Estimated by a model fitted to DFT

Q: What does ML-predicted r2SCAN+rVV10 give for orthorhombic BiTi₈O₇(010) grown on tetragonal ZnGa₂S₄(100) (remark: this method failed a lab check: work of separation)?
A: The work of separation (WoS) is 0.83 J m⁻².

Q: What does ML-predicted r2SCAN+rVV10 give for cubic Na(110) grown on tetragonal PrOCl(001) (remark: this method failed a lab check: work of separation)?
A: The work of separation (WoS) is 0.24 J m⁻².

Task: estimate the ML-predicted r2SCAN+rVV10 result for tetragonal TaP(101) grown on cubic TlBr(110) (remark: this method failed a lab check: work of separation).
Answer: work of separation (WoS) 0.81 J m⁻²

Task: estimate the ML-predicted r2SCAN+rVV10 result for cubic Rh(100) grown on tetragonal Cu₂ZnGeS₄(001) (remark: this method failed a lab check: work of separation).
Answer: work of separation (WoS) 1.98 J m⁻²